Surrogate-model predictions

[estimated HSE] m-hafnium oxide, Mg–Lu complex (Mg_Hf–Lu_Hf) (remark: shallow levels aren't counted): (2+/+) double donor level above the valence band = 0.17 eV